Surrogate-model predictions

## litharge-type SnO, first-neighbour pair formed by an extra K atom between lattice sites and Cr at an interstitial site
ML-HSE06 results
remark: shallow levels aren't counted
ε(+2/+1) above the valence band maximum: 0.31 eV

## orthorhombic Si2N2O, Zn_Si substitutional defect with a vacancy left by a missing Si atom as its nearest neighbour
estimated HSE06 results
remark: shallow levels aren't counted
energy of the -5/-6 transition above the valence band top: 5.22 eV